Surrogate-model predictions

* zinc-blende gallium arsenide, complex of a Mg-for-Ga substitution and a Ta-for-Ga substitution (Mg_Ga–Ta_Ga): ML-DFT-HSE06 pair binding energy (positive = bound) for (Mg_Ga-Ta_Ga)⁰ from Mg_Ga⁻¹ + Ta_Ga⁺¹ 0.33 eV
* cubic scandium(III) oxide [Ia$\bar{3}$], pair made of sodium at the scandium position and nitrogen at the oxygen position: ML-estimated DFT-HSE06 pair binding energy (positive = bound) for (N_O-Na_Sc)⁻¹ from N_O⁺¹ + Na_Sc⁻² 0.98 eV
* ceria (CeO2) [Fm-3m], complex of a Li-for-Ce substitution and a Sc-for-Ce substitution (Li_Ce–Sc_Ce): ML-predicted DFT-HSE06 pair binding energy (positive = bound) for Fermi level in the middle of the gap -0.01 eV
* wurtzite aluminum nitride, complex of an I-for-N substitution and a Sn-for-Al substitution (I_N–Sn_Al): ML-DFT-HSE06 pair binding energy (positive = bound) for Fermi level in the middle of the gap -1.36 eV
* IGZO [P2/m], complex of a Sr-for-Ga substitution and a Zr-for-Zn substitution (Sr_Ga–Zr_Zn), ordered alloy phase: surrogate DFT-HSE06 pair binding energy (positive = bound) for (Sr_Ga-Zr_Zn)⁺² from Sr_Ga⁰ + Zr_Zn⁺² 0.23 eV
* silicon-I, complex of Cr at an interstitial site and Na at an interstitial site (Cr_i–Na_i): ML-DFT-HSE06 pair binding energy (positive = bound) for (Cr_i-Na_i)⁺¹ from Cr_i⁰ + Na_i⁺¹ 0.3 eV
* 4H-silicon carbide, complex of a Si antisite on the C site and Ni at an interstitial site (Si_C–Ni_i): ML-DFT-HSE06 pair binding energy (positive = bound) for (Si_C-Ni_i)⁺² from Si_C⁺¹ + Ni_i⁺¹ 1.1 eV
* diamond-cubic germanium [Fd-3m], complex of B on a lattice site and Ti on a lattice site (B_Ge–Ti_Ge): ML-estimated DFT-HSE06 pair binding energy (positive = bound) for (B_Ge-Ti_Ge)⁻¹ from B_Ge⁻¹ + Ti_Ge⁰ 0.1 eV
* m-hafnium oxide, complex of a Nb-for-Hf substitution and a Nb-for-Hf substitution (Nb_Hf–Nb_Hf): estimated DFT-HSE06 pair binding energy (positive = bound) for (Nb_Hf-Nb_Hf)⁰ from Nb_Hf⁰ + Nb_Hf⁰ 0.13 eV
* cassiterite (tin dioxide), complex of a Mg-for-Sn substitution and a missing O atom (Mg_Sn–V_O): surrogate DFT-HSE06 pair binding energy (positive = bound) for (Mg_Sn-V_O)⁰ from Mg_Sn⁻² + V_O⁺² 2.32 eV
* wurtzite beryllium oxide, complex of H at an interstitial site and Ni at an interstitial site (H_i–Ni_i): estimated DFT-HSE06 pair binding energy (positive = bound) for (H_i-Ni_i)⁻¹ from H_i⁻¹ + Ni_i⁰ 0.6 eV
* α-alumina [R-3c], complex of a Ga-for-O substitution and Cl at an interstitial site (Ga_O–Cl_i): estimated DFT-HSE06 pair binding energy (positive = bound) for (Ga_O-Cl_i)⁰ from Ga_O⁰ + Cl_i⁰ 1.85 eV
* CuAu-I ordered InGaAs2 [P-4m2], C on In's site next to Si on In's site, an ordered alloy: estimated DFT-HSE06 pair binding energy (positive = bound) for (C_In-Si_In)⁺¹ from C_In⁺¹ + Si_In⁺¹ + e⁻ -0.16 eV
* monoclinic ZrO2 [P21/c], Ba on Zr's site next to Y on Zr's site: ML-estimated DFT-HSE06 pair binding energy (positive = bound) for (Ba_Zr-Y_Zr)⁰ from Ba_Zr⁺¹ + Y_Zr⁻¹ 0.44 eV
* rutile (titanium dioxide), complex of H at an interstitial site and N at an interstitial site (H_i–N_i): ML-estimated DFT-HSE06 pair binding energy (positive = bound) for (H_i-N_i)⁰ from H_i⁺¹ + N_i⁻¹ 0.46 eV
* sinoite (disilicon dinitride oxide), complex of a Zn-for-Si substitution and H at an interstitial site (Zn_Si–H_i): surrogate DFT-HSE06 pair binding energy (positive = bound) for Fermi level at the conduction band minimum -0.99 eV